Values estimated by a neural network for materials that may not exist (not first-principles results)

Task: estimate the ML-DFT (r2SCAN) result for Rb2KAsF6 (#225).
Answer: estimated V(dE_g/dV) 0.1 eV